Task: estimate the ML-r2SCAN result for monoclinic zinc scandium nitride (ZnScN) in #7.
Answer: predicted band gap 0.00 eV

Q: What does ML-HSE06 + SOC give for the junction between InP and Al0.9375In0.0625As grown on AlAs0.5P0.5(001) (remark: this method failed a lab check)?
A: The hole barrier from the first layer into the second is 0.17 eV.

Task: estimate the ML-r2SCAN result for dilute-limit Ga incorporation in body-centered tetragonal indium.
Answer: heat of solution from its element 0.41 eV

Task: estimate the ML-r²SCAN+U result for the (011) surface of W2O4(PO4) in P212121.
Answer: surface energy 1.00 J/m²

Task: estimate the ML-r²SCAN+rVV10 with HSE06 band edges result for Im-3m Nb(110) on Fm-3m CdO(100) (remark: this method failed a lab check).
Answer: electron barrier -1.07 eV

Q: What does ML-r2SCAN give for tetragonal La2Cu3AuZn4 intermetallic in #115?
A: The plasma frequency is 4.54 eV.

Task: estimate the ML-r2SCAN result for the (104) facet of tetragonal Sc4IrAu3 intermetallic in #123.
Answer: surface energy 1.26 J/m²

Q: What does ML-r²SCAN+rVV10 give for the (101) triclinic SbSiTe4 surface in #2?
A: The ionization potential is 5.08 eV.